Within ML-r2SCAN, Ga2InMg8 (space group No. 12) is found to have a plasma frequency of 5.49 eV.

Within ML-r2SCAN with HSE06's shift, amorphous 42.9La2O3·57.1ZrO2 (remark: a learned potential made the glass; this method failed a lab check) is found to have an estimated band gap energy by the Tauc method of 5.18 eV.

Within ML-r2SCAN+rVV10 with HSE06 band edges, the cubic PbS (100)/trigonal PtS2 (0001) heterojunction is found to have a valence band offset of the film with respect to the substrate of 0.92 eV.

Within ML-r2SCAN+rVV10, a neutral Se vacancy (V_Se) in AuSe3W (space group No. 2) (selenium chemical potential at its upper limit) is found to have a defect formation energy of 2.16 eV.